Estimated by a model fitted to DFT

compound & method & work of separation [J m-2] \\
\hline
Fd-3m C(100) with a R-3m KHoS2(10-11) overlayer & surrogate r²SCAN+rVV10 & 1.17 \\